Learned estimates of DFT results for real and hypothetical materials

We ran ML-r2SCAN+rVV10 on the Ni(111)/ZnF$_{2}$(110) interface (remark: this method failed a lab check) and found that its ideal work of separation is 0.81 J/m2.
We ran ML-r2SCAN+rVV10 on the AgMg(110)/BaWO$_{4}$(101) interface (remark: this method failed a lab check) and found that its ideal work of separation is 0.54 J/m2.
We ran ML-r2SCAN+rVV10 on the Bi(0001)/N-terminated Ti$_{3}$AlN(001) interface (remark: this method failed a lab check) and found that its ideal work of separation is 0.93 J/m2.
When Cd(0001) on PtCoO2(01−12) (delafossite structure) is calculated with ML-r2SCAN+rVV10 (remark: this method failed a lab check), the ideal work of separation is 1.49 J/m2.
We ran ML-r2SCAN+rVV10 on the Ir(111)/CoSi(001) interface (remark: this method failed a lab check) and found that its ideal work of separation is 4.32 J/m2.
We ran ML-r2SCAN+rVV10 on the Sc(0001)/B-terminated ZrB$_{2}$(0001) interface (remark: this method failed a lab check) and found that its ideal work of separation is 6.08 J/m2.
We ran ML-r2SCAN+rVV10 on Al3Sc(111) on HfO2(001) (tetragonal zirconia structure) (remark: this method failed a lab check) and found that its ideal work of separation is 1.32 J/m2.
When Ca(111) on ReB2(11−20) (rhenium diboride structure) is calculated with ML-r2SCAN+rVV10 (remark: this method failed a lab check), the ideal work of separation is 3.03 J/m2.
We ran ML-r2SCAN+rVV10 on the Al(111)/KTaO$_{3}$(110) interface (remark: this method failed a lab check) and found that its ideal work of separation is 0.98 J/m2.
When the Rh(001)/LaPO$_{4}$(010) interface is calculated with ML-r2SCAN+rVV10 (remark: this method failed a lab check), the ideal work of separation is 0.83 J/m2.
When the Bi(0001)/Na$_{2}$O(110) interface is calculated with ML-r2SCAN+rVV10 (remark: this method failed a lab check), the ideal work of separation is 0.56 J/m2.
When the Co(0001)/Al-terminated Nb$_{2}$AlC(0001) interface is calculated with ML-r2SCAN+rVV10 (remark: this method failed a lab check), the ideal work of separation is 4.08 J/m2.
We ran ML-r2SCAN+rVV10 on the Pt(001)/B-terminated W$_{2}$B(001) interface (remark: this method failed a lab check) and found that its ideal work of separation is 4.84 J/m2.
We ran ML-r2SCAN+rVV10 on the AgMg(110)/corundum-structured Al$_{2}$O$_{3}$(01$\bar{1}$2) interface (remark: this method failed a lab check) and found that its ideal work of separation is 1.25 J/m2.
We ran ML-r2SCAN+rVV10 on Pt3Sn(111) on BaF2(111) (fluorite structure) (remark: this method failed a lab check) and found that its ideal work of separation is 0.53 J/m2.
We ran ML-r2SCAN+rVV10 on the Sn(100)/CaTiO$_{3}$(001) interface (remark: this method failed a lab check) and found that its ideal work of separation is 0.62 J/m2.
When Re(0001) on Si-ended Mo3Si(110) (A15 structure) is calculated with ML-r2SCAN+rVV10 (remark: this method failed a lab check), the ideal work of separation is 4.43 J/m2.
When the Re(0001)/KCl(001) interface is calculated with ML-r2SCAN+rVV10 (remark: this method failed a lab check), the ideal work of separation is 0.43 J/m2.
We ran ML-r2SCAN+rVV10 on the Mo(110)/Y-terminated YB$_{2}$(11$\bar{2}$1) interface (remark: this method failed a lab check) and found that its ideal work of separation is 3.08 J/m2.
When CuAu(101) on Al2O3(0001) (corundum structure) is calculated with ML-r2SCAN+rVV10 (remark: this method failed a lab check), the ideal work of separation is 1.07 J/m2.
When the CuZn(110)/TiAl-terminated Ti$_{3}$AlN(001) interface is calculated with ML-r2SCAN+rVV10 (remark: this method failed a lab check), the ideal work of separation is 2.87 J/m2.
We ran ML-r2SCAN+rVV10 on the Cu$_{3}$Au(111)/NiGe(210) interface (remark: this method failed a lab check) and found that its ideal work of separation is 2.42 J/m2.
We ran ML-r2SCAN+rVV10 on the Fe(110)/RuO$_{2}$(110) interface (remark: this method failed a lab check) and found that its ideal work of separation is 3.33 J/m2.
When the Pb(111)/anatase-structured TiO$_{2}$(101) interface is calculated with ML-r2SCAN+rVV10 (remark: this method failed a lab check), the ideal work of separation is 0.44 J/m2.
We ran ML-r2SCAN+rVV10 on the W(110)/C54-structured TiSi$_{2}$(001) interface (remark: this method failed a lab check) and found that its ideal work of separation is 4.81 J/m2.
When the Pt$_{3}$Sn(111)/corundum-structured Ga$_{2}$O$_{3}$(01$\bar{1}$2) interface is calculated with ML-r2SCAN+rVV10 (remark: this method failed a lab check), the ideal work of separation is 1.50 J/m2.
We ran ML-r2SCAN+rVV10 on the Pd(001)/NiGe(210) interface (remark: this method failed a lab check) and found that its ideal work of separation is 3.40 J/m2.
We ran ML-r2SCAN+rVV10 on the RuAl(110)/YTaO$_{4}$($\bar{1}$11) interface (remark: this method failed a lab check) and found that its ideal work of separation is 1.21 J/m2.
When the AgMg(110)/baddeleyite-structured ZrO$_{2}$(001) interface is calculated with ML-r2SCAN+rVV10 (remark: this method failed a lab check), the ideal work of separation is 1.30 J/m2.
We ran ML-r2SCAN+rVV10 on the TiN(001)/La$_{2}$O$_{3}$(0001) interface (remark: this method failed a lab check) and found that its ideal work of separation is 0.93 J/m2.
When the V(110)/MgWO$_{4}$(010) interface is calculated with ML-r2SCAN+rVV10 (remark: this method failed a lab check), the ideal work of separation is 1.92 J/m2.
We ran ML-r2SCAN+rVV10 on Li(110) on BeAl2O4(100) (olivine structure) (remark: this method failed a lab check) and found that its ideal work of separation is 1.89 J/m2.